compound	symmetry	functional	remark	result
tetragonal FeDySeO$_{6}$	P4$_{2}$nm, #102	ML-r2SCAN+U	-	hole eff. mass 2.4 m0
hexagonal FePd$_{3}$(21$\bar{3}$1)	P6$_{3}$/mmc, #194	ML-DFT (r2SCAN)	-	workfunction 4.8 eV
paratellurite-structured TeO$_{2}$(101)/Au(111) interface	-	ML-r2SCAN+rVV10 with HSE06 band edges	-	Schottky barrier height for electrons 1.9 eV
junction between La$_{0.5}$Bi$_{0.5}$Ga$_{0.25}$Sc$_{0.75}$O$_{3}$ and Ba$_{0.5}$Pb$_{0.5}$Hf$_{0.5}$Ti$_{0.5}$O$_{3}$, (001) orientation, at the in-plane lattice constant of LaInO$_{3}$	-	an ML model of a dielectric-dependent hybrid+SOC	this method failed a lab check	electron barrier from La$_{0.5}$Bi$_{0.5}$Ga$_{0.25}$Sc$_{0.75}$O$_{3}$ into Ba$_{0.5}$Pb$_{0.5}$Hf$_{0.5}$Ti$_{0.5}$O$_{3}$ -0.4 eV